Machine-learning estimates, not calculations

Formula, Space group, Case, Theory, Remark, Result
HfO2, Pca21, "Lu migration by the interstitial mechanism, polar orthorhombic, charge +3", estimated r2SCAN, -, diffusion barrier 2.47 eV
α-Al2O3, -, As on the O site paired with a missing O atom, surrogate HSE06, -, binding energy of the +1 complex 2.36 eV
3C-SiC, -, substitutional calcium on the carbon sublattice paired with an oxygen atom occupying a carbon site, ML-predicted HSE06, -, binding energy of the neutral pair 3.73 eV
wurtzite GaN, -, substitutional Ta on the Ga sublattice next to interstitial N, ML-HSE06, shallow levels aren't counted, ε(+2/+1) measured down from the conduction band edge 2.04 eV
α-quartz SiO2, -, Ca_Si-S_O pair, ML-HSE06, -, binding energy (positive if they attract) (Ca_Si(0) + S_O(0) → Ca_Si–S_O(0)) 3.74 eV
monoclinic ZrO2, -, "migration of the vanadium interstitial, q=+2", surrogate r2SCAN, -, migration barrier 2.77 eV
C, Fd-3m, "+3 state of Y_i, diamond-cubic", ML-HSE06, -, kinetic barrier to long-range diffusion 2.7 eV
diamond-cubic Ge, -, silver on the germanium site paired with a silicon atom occupying a germanium site, ML-estimated HSE06, -, binding energy for E_F pinned at the valence band's top 0.03 eV
BN, P63/mmc, "interstitial iodine diffusion, hexagonal, charge +1", surrogate r2SCAN, -, migration barrier 0.22 eV
silicon, -, interstitial Cl next to interstitial Li, ML-estimated HSE06, -, binding energy with pair and constituents neutral 0.68 eV
wurtzite BeO, -, one Li atom in an interstitial position adjacent to one B atom in place of a host Be atom, estimated HSE06, -, "energy lowering upon pairing, B_Be(-3) + Li_i(-1) → B_Be–Li_i(-4) 2.56 eV"
"Hf0.5Zr0.5O2 in hafnia's polar orthorhombic form, with Hf and Zr in alternate (001) planes", -, scandium atom occupying a zirconium site paired with titanium replacing a zirconium atom, ML-estimated HSE06, shallow levels aren't counted, -1/-2 level below the conduction band minimum 1.61 eV
zinc-blende InP, F-43m, nearest-neighbour configuration of the In monovacancy and Ga occupying one In site, surrogate HSE06, -, binding energy (positive if they attract) (Ga_In(0) + v_In(-2) → Ga_In–v_In(-2)) 0.08 eV
rutile GeO2, P42/mnm, C on Ge's site next to interstitial F, ML-predicted HSE06, shallow levels aren't counted, (+1/0) level measured from the valence band maximum 0.64 eV
"In0.5Ga0.5As, with In and Ga in alternate (001) planes (the real alloy is mostly random)", -, Cu_i interstitial beside tungsten substituting for gallium, estimated HSE06, -, binding energy when E_F lies at mid-gap -0.12 eV
GaAs, -, "+2 state of Sr_i, zinc-blende", ML-estimated HSE06, -, migration enthalpy 1.5 eV
wurtzite AlN, -, vacancy of Al next to interstitial N, estimated HSE06, -, association energy for v_Al(-2) + N_i(0) → v_Al–N_i(-2) 2.93 eV
bulk 2H-WSe2, -, Ge at a W site next to a P_Se substitution, ML-HSE06, -, binding energy (positive if they attract) (Ge_W(0) + P_Se(0) → Ge_W–P_Se(0)) 0.16 eV
monoclinic Ga2O3, -, Ag_Ga-Cl_O pair, ML-predicted HSE06, -, binding energy (positive if they attract) (Ag_Ga(0) + Cl_O(+1) → Ag_Ga–Cl_O(+1)) 0.67 eV
wurtzite ZnO, -, first-neighbour pair formed by the As_Zn substitutional defect and one Nb atom in place of a host Zn atom, estimated HSE06, -, binding energy when E_F lies at the valence band's top -3.38 eV
zircon (ZrSiO4), -, F_O-Fe_Zr pair, ML-predicted HSE06, -, binding energy for F_O(+1) + Fe_Zr(-2) → F_O–Fe_Zr(-1) 1.28 eV
hexagonal La2O3, -, C_La-K_i complex, surrogate HSE06, -, neutral binding energy 2.8 eV
bixbyite In2O3, -, one H atom in an interstitial position in the first coordination shell of Cl substituting for O, ML-HSE06, -, equilibrium binding energy at the conduction band's bottom -0.31 eV